# Estimates from a network trained on simulations for possibly hypothetical materials

Ba2Bi2O2Se3 [C2/m, no. 12] by ML-DFT (r2SCAN) → ionic dielectric constant ε_ion 36.3